Predictions of a model fitted to DFT for possibly hypothetical materials (not calculations).

* CaAgBiTe3 (space group P21/m): ML-r²SCAN+rVV10 electron effective mass 0.31 m_e
* β-zirconium nitride iodide, at 300 kelvin: ML-r²SCAN+rVV10 isotope-pure lattice thermal conductivity (LTC) 12.1 W/mK